Estimated by a model fitted to DFT

baddeleyite-type HfO2, silicon replacing oxygen complexed with zirconium replacing hafnium by ML-estimated hybrid DFT (HSE06) -> pair binding energy (neutral pair from neutral constituents, positive if bound) 0.16 eV